A fitted model's guesses for real and hypothetical materials.

1. ZnSe [R3m, no. 160], selenium vacancy (VSe): ML-HSE06 (remark: further charges may be stable) trap level Et − Ev (+1/0) 1.32 eV
2. Bi4V2O11 [P-1, no. 2], rhodium dopant on a vanadium site (Rh_{V}): ML-r2SCAN with HSE06 band edges (remark: further charges may be stable) trap level Et − Ev (+1/0) 0.87 eV
3. YMnFe3Cu4O10 [P2/m, no. 10], yttrium-on-copper antisite defect (YCu): ML-r2SCAN with HSE06 band edges (remark: further charges may be stable) trap level Et − Ev (+1/0) 1.58 eV
4. Rb2S2 [P-62m], Ge on S's site: ML-r2SCAN+rVV10 with HSE06 band edges (remark: further charges may be stable) trap level Et − Ev (+1/0) 0.93 eV
5. Na3Ag3As2 [R-3m, no. 166], interstitial silver (Ag_{i}): ML-HSE06 (remark: further charges may be stable) trap level Et − Ev (+1/0) 0.94 eV
6. K2LuIO6 [Fm-3m, no. 225], lutetium vacancy (VLu): ML-DD-RSH-CAM (remark: further charges may be stable) trap level Et − Ev (+1/0) 2.10 eV
7. CdZn4Se4S [Imm2, no. 44], aluminum dopant on a zinc site (AlZn): ML-r2SCAN with HSE06 band edges (remark: further charges may be stable) trap level Et − Ev (+1/0) 2.26 eV
8. ordered Cd0.5Mg0.5Se [P-4m2, no. 115], interstitial cadmium (Cd_{i}): ML-r2SCAN+rVV10 with HSE06 band edges (remark: further charges may be stable) trap level Et − Ev (+1/0) 2.30 eV
9. Mg2CdO3 [Cmc2_1, no. 36], oxygen vacancy (VO): ML-HSE06 (remark: further charges may be stable) trap level Et − Ev (+1/0) 2.24 eV
10. Cd4Ag8SnGe3Te16 [P21/c], Cd on Ag's site: ML-r2SCAN+rVV10 with HSE06 band edges (remark: further charges may be stable) trap level Et − Ev (+1/0) 0.83 eV
11. BS [R-3m, no. 166], bromine dopant on a sulfur site (BrS): ML-r2SCAN+rVV10 with HSE06 band edges (remark: further charges may be stable) trap level Et − Ev (+1/0) 1.72 eV
12. Ba3Y2O6 [I4/mmm], N on O's site: ML-HSE06 (remark: further charges may be stable) trap level Et − Ev (+1/0) 1.43 eV